Estimates, from a fitted model

RT ML-estimated band gap of LaSc₃O₆: 5.4 eV
SbFe (Pnma) -> ML-estimated volume resistivity: 286 μΩ cm